Machine-learning estimates, not calculations

h-BN [P63/mmc, no. 194], C_B–Ta_B center by ML-DFT-HSE06 (remark: shallow levels aren't counted) -> transition level above valence band (+3/+2) 1.19 eV
zinc-blende CSi, In_Si–V_C center by estimated DFT-HSE06 (remark: shallow levels aren't counted) -> transition level above valence band (+1/0) 1.93 eV
zinc-blende InP [F-43m], interstitial F next to interstitial Fe by surrogate DFT-HSE06 (remark: shallow levels aren't counted) -> transition level above valence band (0/-1) 1.3 eV
α-Al2O3, Cu_Al–V_O center by ML-estimated DFT-HSE06 (remark: shallow levels aren't counted) -> transition level above valence band (+2/+1) 0.7 eV
hafnium zirconium oxide HfZrO4 [Pc, no. 7], Fe_Hf–Si_Zr center, an ordered alloy by ML-DFT-HSE06 (remark: shallow levels aren't counted) -> transition level above valence band (+1/0) 0.95 eV
rhombohedral AlLaO3 [R-3c, no. 167], N_O–Zr_Al center by ML-estimated DFT-HSE06 (remark: shallow levels aren't counted) -> transition level above valence band (+1/0) 1.68 eV
monoclinic HfO2 [P21/c], S on O's site next to interstitial Fe by estimated DFT-HSE06 (remark: shallow levels aren't counted) -> transition level above valence band (+5/+4) 1.29 eV
monoclinic Ga2O3, F_O–F_i center by ML-estimated DFT-HSE06 (remark: shallow levels aren't counted) -> transition level above valence band (+2/+1) 0.26 eV
diamond cubic Si [Fd-3m], Te on Si's site next to interstitial Be by estimated DFT-HSE06 (remark: shallow levels aren't counted) -> transition level above valence band (+1/0) 0.97 eV
zircon (O4SiZr), B_Si–C_O center by surrogate DFT-HSE06 (remark: shallow levels aren't counted) -> transition level above valence band (-2/-3) 4.5 eV
magnesium oxide MgO, K_Mg–La_Mg center by ML-DFT-HSE06 (remark: shallow levels aren't counted) -> transition level above valence band (+2/+1) 0.21 eV
aluminum nitride AlN, As_N–C_N center by ML-predicted DFT-HSE06 (remark: shallow levels aren't counted) -> transition level above valence band (0/-1) 2.32 eV